Surrogate-model predictions

* 4H-SiC, B_Si-Te_Si complex: ML-estimated HSE06 binding energy (positive if they attract) (B_Si(-1) + Te_Si(+1) → B_Si–Te_Si(0)) 0.75 eV
* wurtzite GaN, S_N-Sr_Ga complex: estimated HSE06 neutral complex dissociation energy 2.95 eV
* monoclinic HfO2, V_Hf vacancy beside Y on the Hf site: surrogate HSE06 binding energy of the -5 complex -0.62 eV
* α-Al2O3, Y substituting for Al beside Cd at an Al site: ML-HSE06 pair binding energy for a Fermi level at mid-gap 0.07 eV
* Si in Fd-3m, mobile interstitial C with charge -2, diamond-cubic: surrogate r2SCAN migration barrier 0.62 eV